Surrogate-model predictions

With estimated HSE06, we obtain for Se on O's site next to a vacancy of Hf in monoclinic HfO2 (remark: shallow levels aren't counted) a (-2/-4) level measured from the valence band maximum of 3.46 eV.
With estimated HSE06, we obtain for Mg on Al's site next to Te on O's site in α-Al2O3 (space group R-3c) (remark: shallow levels aren't counted) an energy of the +2/+1 transition above the valence band top of 1.29 eV.